These calculated values have been blurred a little, so none is exact.

Our approximate HSE estimate of the binding energy (positive if they attract) (between neutral defects) for a pair made of a substitutional bismuth atom and a fluorine interstitial defect in diamond-cubic Ge is 0.8 eV.
Using approximate r2SCAN with HSE06 band edges, we find that the hole barrier for Co3Lu/a-HfO2 (remark: a learned potential made the glass; doubtful) is 4.0 eV.
Q: What is the approximate HSE transition level below conduction band (0/-1) for Al on C's site next to N on C's site in C (Fd-3m)? A: about 0.5 eV.
Checked the approximate HSE metastable transition level below conduction band (-2/-3) for a pair made of gallium on the aluminum site and hafnium on the aluminum site in α-Al2O3 (No. 167) (remark: some electrons of Ga_Al–Hf_Al(-3) may be the host's own) and got 0.3 eV.
The approximate HSE06 + spin-orbit coupling result for the segregation energy from the bulk of substitutional Sb on Si site 1 of plane 3, with 4 Si nearest neighbors, in sample 2 of an amorphous Co0.50Si0.50 contact to Si is -0.80 eV.
The table lists the approximate r²SCAN binding energy (positive if they attract) (As_Ge(+1) + S_Ge(0) → As_Ge–S_Ge(+1)) for a pair made of a substitutional arsenic atom and a substitutional sulfur atom in diamond-cubic Ge (No. 227) as about 1.0 eV.
Using approximate HSE, we find that the shift of the band offsets (Si0.75Ge0.25 less Si) for Pb in place of Ge or Si at the interface of Si0.75Ge0.25 on Si(110) (1.19×10¹⁴ per cm²) (remark: the alloy is an ordered stand-in) is about 0.0 eV.
For a pair made of magnesium on the gallium site and tellurium on the arsenic site in zinc-blende GaAs, the binding energy (positive if they attract) (Mg_Ga(-1) + Te_As(+1) → Mg_Ga–Te_As(0)) expected from approximate r²SCAN is 0.2 eV.
With the approximate HSE functional, the migration barrier (in all three dimensions) for P migration by the interstitial mechanism in SiC (F-43m, 3C, charge +3) (remark: In r2SCAN a form with the displaced host atom further from the guest, or the host further rearranged, lies up to 0.5 eV below the lowest compact form) works out to 2.28 eV.
We consider a pair made of nitrogen on the oxygen site and nitrogen on the oxygen site in rhombohedral LaAlO3, for which the approximate r²SCAN transition level above valence band (+1/0) is about 1.63 eV.
What does approximate HSE give for the energy relative to the main interface site (in place of P, in the third atomic layer of In0.5Ga0.5P) of Te replacing P at the interface between In0.5Al0.5P and the In0.5Ga0.5P(001) substrate (1.55×10¹⁴ per cm²)? 0.0 eV.
In the approximate HSE description of a pair made of a vacant antimony site and a hydrogen interstitial defect in zinc-blende GaSb (remark: v_Sb–H_i can rearrange into a lower defect), the transition level below conduction band (+2/0) is 0.4 eV.
The short answer is that the approximate r2SCAN (VASP, relaxed, k points: 4) shift of the electron barrier for As for Si in the film (site 10, with 4 Ti and 4 Si as neighbours) at a contact of amorphous Ti0.50Si0.50 on Si, sample 6 is about -0.03 eV.
Evaluating the top of the highest hop in which the guest moves for Va(O)-mediated C(O) diffusion in monoclinic ZrO2 (q=0) with approximate HSE gives 1.90 eV.
With exchange and correlation described by approximate r2SCAN+rVV10, the work of separation for the FeB-type TiB(210)–RuAl(110) interface (remark: this method failed its lab check) is about 4.8 J/m².
With approximate HSE06 + spin-orbit coupling, the hole barrier from the first layer into the second for Al0.125Ga0.875As/Al0.9375Ga0.0625As on GaAs0.8125Sb0.1875(001) is 0.4 eV.
